Rough figures, taken from calculations and perturbed at random.

Checked the approximate r²SCAN+rVV10 with HSE06 band edges conduction offset (film less substrate) for β-Ag2MoO4(111) deposited on rhombohedral NaLuS2(0001) and got -0.7 eV.
The transition level above valence band (0/-1) for a pair made of a germanium dopant on a silicon site and a tin dopant on a silicon site in alpha-quartz silicon dioxide (#154), according to approximate PBE0, is 6.59 eV.
The electron barrier from the first layer into the second obtained with approximate HSE06 + spin-orbit coupling for the GaAs–In0.25Al0.125Ga0.625As0.5P0.5 heterointerface on GaAs(001) is 0.24 eV.
For ReRu on amorphous HfO2 (remark: a learned potential made the glass), the approximate r2SCAN unrelaxed work of separation is 2.0 J/m².
In the case of ZrCr2 on F-terminated diamond(111) (remark: this method failed its lab check), the electron barrier from approximate r²SCAN with HSE06 band edges is about 0.37 eV.
